Machine-learning estimates, not calculations

compound & theory & remark & result \\
\hline
Im$\bar{3}$m Ra(110)/Pm$\bar{3}$n W(100) stack & ML-estimated r2SCAN+rVV10 & - & separation work 1.9 J m-2 \\
Pm$\bar{3}$m Ni$_3$Si(110)/F$\bar{4}$3m GaAs(110) stack & ML-estimated r2SCAN+rVV10 & this method failed a lab check: work of separation & separation work 2.7 J m-2 \\
Ca(001)/LaInO$_3$(001) interface & ML-estimated r2SCAN+rVV10 & this method failed a lab check: a work of adhesion's change between two substrates & ideal work of separation (W$_{sep}$) 2.4 J m-2 \\
P4/nmm TaMoN(001)/R$\bar{3}$m Bi(01$\bar{1}$2) stack & ML-estimated r2SCAN+rVV10 & - & separation work 1 J m-2 \\
Pm$\bar{3}$m Po(100)/P6/mmm NbAu$_2$(10$\bar{1}$1) stack & ML-estimated r2SCAN+rVV10 & - & separation work 1.5 J m-2 \\
Pm$\bar{3}$m CuAu$_3$(100)/Cmcm YGe(001) stack & ML-estimated r2SCAN+rVV10 & - & separation work 2.6 J m-2 \\
I4/mmm In(110)/P6$_3$/mmc Zr(0001) stack & ML-estimated r2SCAN+rVV10 & - & separation work 2.6 J m-2 \\
Pm$\bar{3}$m LaZn(110)/Pnma CoB(210) stack & ML-estimated r2SCAN+rVV10 & - & separation work 3.2 J m-2 \\
Pm$\bar{3}$m ScAl$_3$(111)/Ibam SiS$_2$(100) stack & ML-estimated r2SCAN+rVV10 & this method failed a lab check: work of separation & separation work 0.3 J m-2 \\
Pmmn Ag$_3$Sn(100)/Fm$\bar{3}$m K$_2$SnCl$_6$(111) stack & ML-estimated r2SCAN+rVV10 & this method failed a lab check: work of separation & separation work 0.3 J m-2 \\
Fm-3m CaSe(100) on Imma Zn2SnO4(010) [spinel (110)] & ML-estimated r2SCAN+rVV10 & - & separation work 1.1 J m-2 \\
Pm$\bar{3}$m SrTl(100)/Pna2$_1$ BiInO$_3$(110) stack & ML-estimated r2SCAN+rVV10 & this method failed a lab check: work of separation & separation work 1.8 J m-2 \\
Fm$\bar{3}$m Li$_2$S(111)/R$\bar{3}$m B$_6$As(0001) stack & ML-estimated r2SCAN+rVV10 & - & separation work 0.7 J m-2 \\
Fm$\bar{3}$m CeO$_2$(110)/P4$_2$/mnm CoF$_2$(110) stack & ML-estimated r2SCAN+rVV10 & - & separation work 0.9 J m-2 \\
Fm$\bar{3}$m Al(111)/Ibam Ba$_2$ZnSb$_2$(010) stack & ML-estimated r2SCAN+rVV10 & this method failed a lab check: work of separation & separation work 0.8 J m-2 \\
Na(110) on VB(101) (CrB structure) & ML-estimated r2SCAN+rVV10 & this method has passed no lab check, and failed one on pairs that react & ideal work of separation (W$_{sep}$) 1.4 J m-2 \\